Properties predicted by machine learning for real and hypothetical materials (not simulated directly).

Compound  Symmetry  Functional  Result
DyPd2In  P6_3/mmc  ML-DFT (r2SCAN)  bulk modulus B 110 GPa
CuAsN2  I-42d  ML-DFT (r2SCAN)  maximum piezoelectric strain constant in shear 2.49 pC/N